Machine-learning estimates, not calculations

Crystal, Symmetry, System, Method, Migration barrier [eV]
silicon carbide (SiC), #186, "Tiᵢ migration, 4H, neutral", estimated r2SCAN, 2.73
alumina (Al₂O₃), #12, "Ruᵢ migration, θ-phase, +4 charge state", ML-predicted r2SCAN, 1.83
cuprous oxide (Cu₂O), #224, "Arᵢ migration, cuprite, neutral", ML-predicted r2SCAN, 0.25
hafnium oxide (HfO₂), #14, "Wᵢ migration, monoclinic, +3 charge state", ML-r2SCAN, 2.85
Sc2O3, Ia-3, "C migration by the vacancy mechanism, bixbyite, on O's site, paired with a vacancy of O, charge 0", surrogate r2SCAN, 2.34
germanium dioxide (GeO₂), #136, "Wᵢ migration, rutile, +1 charge state", surrogate HSE06, 1.68
tungsten diselenide (WSe₂), #194, "Ruᵢ migration, bulk 2H, +2 charge state", ML-estimated r2SCAN, 1.51
silicon (Si), #227, "Zrᵢ migration, diamond-cubic, +1 charge state", ML-predicted r2SCAN, 2.36